Estimates, from a fitted model

# ML-estimated heat conductivity [W/(cm K)]
Li5Au2I11 is 0.0065
La2Pt2O7 is 0.053
CeYZnGa2Te7 is 0.0075
Ca3GeS is 0.014
Zn0.9Mg0.1Se is 0.053
La1.11Bi0.89S3 is 0.0069
DyTmS3 (Pnma) is 0.013
Tl3SbSe3 is 0.0032
As9BiTe6 is 0.009
Nb0.783Mn0.087B2 is 0.53
Ba5Sn2P6 is 0.012
Sn2Te4Ge is 0.0066
K3Sn5H10Cl3 is 0.015
Rb2YLuF8 is 0.020
Cd0.28Mn0.72Te is 0.019
Ba3GaSb3 is 0.009
ZrIrBi is 0.065
Sn0.9956Te0.75O0.25 is 0.010
Rb2Zn2Si4O11 is 0.023
CsAg2Cl3 is 0.0019
Eu5Sn2P6 is 0.015
Cs7PbBr3Cl6 is 0.0030
CuCr1.55Sn0.45S4 is 0.016
Yb2Tm3Ga5O15 is 0.044